# Approximate values from a learned model (not simulated directly)

formula & space group & system & method & result \\
\hline
triclinic InSc2Se5 & P-1, triclinic & - & ML-r2SCAN+rVV10 & formation enthalpy -1.38 eV per atom \\
triclinic Mn4Li8O11(-121) surface & P1, triclinic & from the bulk band edges & ML-HSE06 & IP 5.56 eV \\
AcTaO4 & I41/a & (101) surface, from the bulk band edges & ML-HSE06 & IP 6.20 eV \\
Rb4SnTe4 & P-43n & - & ML-r2SCAN+rVV10 & bulk modulus B0 13.7 GPa \\